Estimates for ideal, clean interfaces

At the ML-estimated r2SCAN+rVV10 level, cubic TbHg(111) grown on tetragonal SmSF(001) (remark: this method failed a lab check: work of separation) shows a work of separation W_sep of 2.06 J/m2. At the ML-estimated r2SCAN+rVV10 level, hexagonal MoC(10-10) grown on orthorhombic SrBi2Ta2O9(100) (remark: this method failed a lab check: work of separation) shows a work of separation W_sep of 2.3 J/m2. According to ML-estimated r2SCAN+rVV10, hexagonal close-packed Lu(0001) grown on triclinic Mg2V2O7(001) (remark: this method failed a lab check: work of separation) has a work of separation W_sep of 3.14 J/m2. At the ML-estimated r2SCAN+rVV10 level, a CoAl(110)/O-terminated delafossite-structured PtCoO2(0001) stack (remark: this method has passed no lab check, and failed one on pairs that react) shows a work of separation W_sep of 3.74 J/m2. At the ML-estimated r2SCAN+rVV10 level, monoclinic As2Te3(201) grown on tetragonal LaCuOSe(101) shows a work of separation W_sep of 0.47 J/m2. According to ML-estimated r2SCAN+rVV10, trigonal ZrTe2(0001) grown on AlB2-type ThNi2(10-11) has a work of separation W_sep of 1.32 J/m2. At the ML-estimated r2SCAN+rVV10 level, trigonal SiTe2(0001) grown on cubic CoAl(110) shows a work of separation W_sep of 1.64 J/m2. According to ML-estimated r2SCAN+rVV10, cubic LaSb(100) grown on orthorhombic SrSi6N8(100) (remark: this method failed a lab check: work of separation) has a work of separation W_sep of 1.99 J/m2. At the ML-estimated r2SCAN+rVV10 level, hexagonal PtSn(10-10) grown on bcc Cr(100) shows a work of separation W_sep of 2.69 J/m2. According to ML-estimated r2SCAN+rVV10, CsCl-type TbMg(100) grown on cubic AlP(110) (remark: this method failed a lab check: work of separation) has a work of separation W_sep of 2.3 J/m2. According to ML-estimated r2SCAN+rVV10, P4/nmm ZrS(001) on F-43m GaAs(100) (remark: this method failed a lab check: work of separation) has a work of separation W_sep of 0.41 J/m2. According to ML-estimated r2SCAN+rVV10, a Be(0001)/rhenium diboride-structured ReB2(11−20) stack (remark: this method has passed no lab check, and failed one on pairs that react) has a work of separation W_sep of 4.33 J/m2. According to ML-estimated r2SCAN+rVV10, NaCl-type TbAs(100) grown on CaCu5-type YCo5(10-10) has a work of separation W_sep of 2.5 J/m2. At the ML-estimated r2SCAN+rVV10 level, P6/mmm LaGa2(10-11) on P-3m1 La2O3(0001) (remark: this method failed a lab check: work of separation) shows a work of separation W_sep of 0.94 J/m2. At the ML-estimated r2SCAN+rVV10 level, a Pb(001)/TiO2(101) (rutile type) stack (remark: this method failed a lab check: a work of adhesion's change between two substrates) shows a work of separation W_sep of 0.47 J/m2. At the ML-estimated r2SCAN+rVV10 level, fcc Cu(100) grown on hexagonal Sr3GaN3(0001) (remark: this method failed a lab check: work of separation) shows a work of separation W_sep of 1.5 J/m2.